Task: estimate the ML-HSE06+D3 result for KC6P3NH4 (space group P21/c).
Answer: estimated electronic band gap 2.67 eV

Task: estimate the ML-HSE06+D3 result for LiAl9Si3H8C3N12 (space group Fdd2).
Answer: estimated electronic band gap 4.37 eV

Task: estimate the ML-GW (G0W0@r²SCAN) result for Ag2HgSnS4 (space group P21/c).
Answer: estimated electronic band gap 1.14 eV

Q: What does ML-G0W0 with spin-orbit coupling give for K2SrSe2 (space group R-3m)?
A: The estimated electronic band gap is 4.04 eV.

Task: estimate the ML-HSE result for CaInNbO5 (space group C2/c).
Answer: estimated electronic band gap 4.21 eV

Q: What does ML-HSE give for Ca4In4CS12 (space group P1)?
A: The estimated electronic band gap is 2.74 eV.

Task: estimate the ML-HSE result for La6Sc3NbIr2S9 (space group C2/m).
Answer: estimated electronic band gap 0.00 eV

Q: What does ML-HSE give for CuZnInSe3 (space group I-42d)?
A: The estimated electronic band gap is 1.11 eV.